Surrogate-model predictions

At the ML-predicted r2SCAN+rVV10 level, Pm-3m HoTl(111) on P6/mmm ScB2(11-20) shows a work of separation of 2.8 J/m².
At the ML-predicted r2SCAN+rVV10 level, a film of ZrSi(001) on AgCu2PS4(010) (remark: this method failed a lab check: work of separation) shows a work of separation of 1.5 J/m².